Estimated by a model fitted to DFT

ML-estimated r²SCAN+rVV10 gives the bcc Li(110)/rhombohedral Sr2NI(0001) interface (remark: this method failed a lab check: work of separation) a work of separation of 0.4 J/m².
ML-estimated r²SCAN+rVV10 predicts that the A15 Nb3Te(111)/hexagonal Re(0001) interface has a work of separation of 4.1 J/m².
ML-estimated r²SCAN+rVV10 gives P4/mmm PdHg(110) on P-3m1 MgCl2(0001) (remark: this method failed a lab check: work of separation) a work of separation of 0.2 J/m².
ML-estimated r²SCAN+rVV10 gives the bcc Li(110)/β-Ta2N(11-2-1) interface a work of separation of 2.4 J/m².
ML-estimated r²SCAN+rVV10 gives the trigonal Ag2F(01-11)/SiO2(100) (I-42d) interface (remark: this method failed a lab check: work of separation) a work of separation of 1.6 J/m².
ML-estimated r²SCAN+rVV10 gives Fm-3m Au(110) on P6/mmm YSi2(11-20) a work of separation of 2.2 J/m².
ML-estimated r²SCAN+rVV10 predicts that the cubic LuMg(110)/hexagonal GaN(11-20) interface (remark: this method failed a lab check: work of separation) has a work of separation of 2.7 J/m².
ML-estimated r²SCAN+rVV10 predicts that Pnma TiB(101) on Fm-3m NaCl(100) (remark: this method failed a lab check: work of separation) has a work of separation of 0.9 J/m².
ML-estimated r²SCAN+rVV10 gives the rhombohedral NaErS2(10-14)/tetragonal PrOI(001) interface a work of separation of 0.3 J/m².
ML-estimated r²SCAN+rVV10 gives I-42d CuInSe2(110) on Fm-3m PbF2(110) a work of separation of 0.6 J/m².
ML-estimated r²SCAN+rVV10 gives the cubic TmAu(100)/TiSi2(001) (Fddd) interface a work of separation of 2.9 J/m².
ML-estimated r²SCAN+rVV10 predicts that Pm-3m HoHg(111) on F-43m YPtSb(110) (remark: this method failed a lab check: work of separation) has a work of separation of 2.2 J/m².
ML-estimated r²SCAN+rVV10 gives the orthorhombic Nb3B4(101)/face-centered cubic Ag(110) interface a work of separation of 2.5 J/m².
ML-estimated r²SCAN+rVV10 gives the Sn(100)/Ni2Si(100) (Co2Si type) interface (remark: this method has passed no lab check, and failed one on pairs that react) a work of separation of 2.1 J/m².
ML-estimated r²SCAN+rVV10 gives the fcc Au(100)/cubic PtP2(100) interface (remark: this method failed a lab check: work of separation) a work of separation of 2.3 J/m².
ML-estimated r²SCAN+rVV10 gives the rhombohedral NiCl2(0001)/cubic BaZrO3(100) interface a work of separation of 0.5 J/m².